Rough figures, taken from calculations and perturbed at random

crystal & symmetry & system & method & result \\
\hline
theta-Al2O3 & C2/m & Hf on Al's site next to N on O's site & approximate HSE06 hybrid DFT & (-/2-) CTL above the VBM 6.17 eV \\
2H-WS2 & - & complex formed by a W monovacancy and C substituting for S (VW–CS) & approximate HSE06 hybrid DFT & acceptor ionization energy (0/-) 0.58 eV \\
GaP & - & complex formed by H at an interstitial site and Zn substituting for Ga (H_i–Zn_Ga) & approximate HSE06 hybrid DFT & (0/2-) CTL above the VBM 2.04 eV \\
β-Ga2O3 & C2/m & Al on Ga's site next to Li on Ga's site & approximate HSE06 hybrid DFT & (-/2-) CTL above the VBM 1.46 eV \\